A fitted model's guesses for possibly hypothetical materials (not simulated directly).

| compound | symmetry | method | Abbe number |
|---|---|---|---|
| triclinic Ac2FeO4 | P-1, #2 | ML-r2SCAN+U shifted to the HSE06 gap | 21.5 |
| monoclinic Ag3BTe3 | P21/c, #14 | ML-r2SCAN+rVV10 shifted to the HSE06 gap | 7.2 |